# ML estimates for real and hypothetical materials

Sn on F-terminated diamond(111) by ML-r2SCAN => interface energy -5.02 J/m²
ZrW2 on Ge(001) by ML-r2SCAN => interface energy 0.19 J/m²
Eu on GaN(10-10) by ML-r2SCAN => interface energy -0.28 J/m²
ZrRu on GaAs(001) by ML-r2SCAN => interface energy 0.73 J/m²
RhPb2 on CdS(000-1) by ML-r2SCAN => interface energy 0.35 J/m²
PdSi on CdZnTe2(001) by ML-r2SCAN => interface energy 0.68 J/m²
VIr on N-terminated diamond(001) by ML-r2SCAN => interface energy 2.92 J/m²
TaSi2 on β-Ga2O3(100) by ML-r2SCAN => interface energy 1.13 J/m²
BaSi on c-BN(001) by ML-r2SCAN => interface energy 3.69 J/m²
Hf5Ge3 on ZnO(0001) by ML-r2SCAN => interface energy -3.02 J/m²
OsO2 on N-terminated diamond(001) by ML-r2SCAN => interface energy 1.81 J/m²
Cu2As on Si(110) by ML-r2SCAN => interface energy 0.47 J/m²
V3Pt on AlGaN2(0001) by ML-r2SCAN => interface energy 1.01 J/m²
Eu on InAlAs2(001) by ML-r2SCAN => interface energy -3.04 J/m²
CuAl on β-Ga2O3(001) by ML-r2SCAN => interface energy -1.97 J/m²
HfRh3 on CdTe(001) by ML-r2SCAN => interface energy 0.71 J/m²